Estimates for ideal, clean interfaces

formula  method  work of separation [J/m²]
hexagonal ZrNi3(0001) on cubic lanthanum dihydride (111)  surrogate r2SCAN+rVV10  2.24